Estimates for ideal, clean interfaces

Within ML-predicted r²SCAN+rVV10, I4/m Ga2Te5(101) on Fm-3m RbF(100) is found to have a work of separation of 0.2 J/m^2. Within ML-predicted r²SCAN+rVV10, Im-3m Ta(110)/I41/amd HfSiO4(110) (remark: this method failed a lab check: work of separation) is found to have a work of separation of 1.9 J/m^2. Cmcm Fe3Al2Si4(021)/Cmcm YGe3(001) was studied in ML-predicted r²SCAN+rVV10, where its work of separation equals 2.3 J/m^2. Within ML-predicted r²SCAN+rVV10, C2/m CoGe(100)/P6/mmm YB2(10-11) is found to have a work of separation of 3 J/m^2. P63/mmc PtSb(10-10)/Fm-3m Ni(100) was studied in ML-predicted r²SCAN+rVV10, where its work of separation equals 2.5 J/m^2. Within ML-predicted r²SCAN+rVV10, Im-3m Li(100)/Pnnm FeAs2(010) (remark: this method failed a lab check: work of separation) is found to have a work of separation of 1.9 J/m^2. Within ML-predicted r²SCAN+rVV10, Fm-3m Rh(100)/P-62m TaN(10-11) is found to have a work of separation of 4.4 J/m^2. P-6m2 MoP(10-10)/I4/mmm Y2BiO2(101) was studied in ML-predicted r²SCAN+rVV10, where its work of separation equals 1.3 J/m^2.